H<sub>2</sub>O<sub>4</sub>S [#173] was studied in ML-DD-RSH-CAM with spin-orbit coupling, where its estimated E<sub>g</sub> equals 11.23 eV.
Al<sub>5</sub>MgMoTiV<sub>2</sub> [#12] was studied in ML-PBEsol, where its electron-phonon resistivity at 300 K equals 49 μΩ-cm.